Approximate values from a learned model for possibly hypothetical materials (not calculations)

With ML-r2SCAN, we obtain for Ru3Mn2Sc in P4/mmm an estimated E_g of 0.00 eV. With ML-LDA, we obtain for Nb5Te8 in C2/m an estimated E_g of 0.00 eV. With ML-r2SCAN, we obtain for Y2ScH3O3 in Imm2 an estimated E_g of 3.41 eV. With ML-r2SCAN, we obtain for Pb7Ba in Fm-3m an estimated E_g of 0.00 eV.